Learned estimates of DFT results for known or invented materials:

| Compound | Space group | Theory | Conduction spin splitting [meV] |
|---|---|---|---|
| Sr3Al2Sn3O12 | Ia-3d | ML-r2SCAN + SOC | 0.0 |